Neural-network predictions for real and hypothetical materials.

Q: What does ML-r²SCAN give for NbHgF$_{6}$ (space group P4$_{2}$nm)?
A: The predicted smallest direct gap is 2.18 eV.

Task: estimate the ML-r2SCAN+U result for Os$_{3}$Sn$_{5}$FeY$_{2}$O$_{20}$ (space group P2$_{1}$/c).
Answer: valence-band separation E$_{v1}$ − E$_{v2}$ within the VBM spin channel 0.057 eV

Q: What does ML-r²SCAN give for CuMnY$_{2}$C (space group P4/mmm)?
A: The net spin moment is 0.002 Bohr magnetons per atom.

Task: estimate the ML-r2SCAN and HSE06 result for silver rhodium aluminum oxide (Ag2RhAlO4) (space group Cmcm).
Answer: sum of IR intensities 4465 km/mol

Q: What does ML-r2SCAN shifted to the HSE06 gap give for NiNaISe$_{6}$ (space group P312)?
A: The ideal PCE at 0.5 μm absorber thickness (direct transitions only) is 23.7 %.

Q: What does ML-r2SCAN+rVV10 give for Bi$_{2}$Ca$_{2}$Sr$_{2}$O (space group I4/mmm) (calculated at 300 K)?
A: The lattice contribution to the thermal diffusivity is 2.39 mm²/s.

Task: estimate the ML-r2SCAN+rVV10 with HSE06 band edges result for the Ta$_{2}$N(10$\bar{1}$0) (P$\bar{3}$1m)/GeSb$_{2}$Te$_{4}$(0001) (R$\bar{3}$m) interface (remark: this method failed a lab check).
Answer: p-type SBH 0.25 eV

Task: estimate the ML-r2SCAN+U and HSE06 result for FeMnLiO$_{3}$ (space group P$\bar{6}$).
Answer: highest longitudinal piezoelectric constant e 0.91 C m⁻²